Estimates from a network trained on simulations for materials that may not exist:

With ML-r²SCAN+rVV10 with HSE06 band edges, we obtain for the interface between Cu (001) and BaSO₄ (100) an electron barrier of 3.1 eV.